Surrogate-model predictions

| Crystal | Functional | Remark | Work of separation [J/m²] |
|---|---|---|---|
| film of Mg (10-10) [P6_3/mmc] on TiSi (210) [Pnma] | ML-estimated r2SCAN+rVV10 | - | 1.9 |
| film of Ag (111) [Fm-3m] on CuGaSe2 (110) [I-42d] | ML-estimated r2SCAN+rVV10 | this method failed a lab check: work of separation | 1 |
| I4/mmm RbAgO(110) on P212121 BaGeO3(001) | ML-estimated r2SCAN+rVV10 | - | 0.5 |
| film of K (110) [Im-3m] on Au (100) [Fm-3m] | ML-estimated r2SCAN+rVV10 | - | 1.3 |
| Ta(110) on TiO2(101) (rutile structure) | ML-estimated r2SCAN+rVV10 | this method failed a lab check: a work of adhesion's change between two substrates | 2.8 |
| Fm-3m Cu(111) on Fm-3m Ir2P(111) | ML-estimated r2SCAN+rVV10 | - | 3.2 |
| film of HoHg (111) [Pm-3m] on TiSe (10-10) [P6_3/mmc] | ML-estimated r2SCAN+rVV10 | - | 1.7 |
| film of Mo (110) [Im-3m] on Cu3Au (111) [Pm-3m] | ML-estimated r2SCAN+rVV10 | - | 3.8 |
| film of Hf (10-10) [P6_3/mmc] on Xe (100) [Fm-3m] | ML-estimated r2SCAN+rVV10 | this method failed a lab check: work of separation | 0.2 |
| film of NiGe (001) [Pnma] on AlInN2 (110) [Pmc2_1] [wurtzite (10-10)] | ML-estimated r2SCAN+rVV10 | this method failed a lab check: work of separation | 2.6 |
| film of SrPd5 (11-21) [P6/mmm] on Mg4Nb2O9 (0001) [P-3c1] | ML-estimated r2SCAN+rVV10 | this method failed a lab check: work of separation | 1.2 |
| film of Mo3Ge (111) [Pm-3n] on Nd2O2Se (0001) [P-3m1] | ML-estimated r2SCAN+rVV10 | this method failed a lab check: work of separation | 2.2 |
| film of Sb2S3 (101) [Pnma] on LiH (100) [Fm-3m] | ML-estimated r2SCAN+rVV10 | - | 0.4 |
| film of Pd4Se (100) [P-42_1c] on ZnAl2O4 (110) [Fd-3m] | ML-estimated r2SCAN+rVV10 | this method failed a lab check: work of separation | 1.5 |
| film of Pd3S (001) [Cmcm] on ZrSi2 (021) [Cmcm] | ML-estimated r2SCAN+rVV10 | - | 3 |
| P63/mmc Tl(10-10) on P63/mmc Ru(0001) | ML-estimated r2SCAN+rVV10 | - | 2.3 |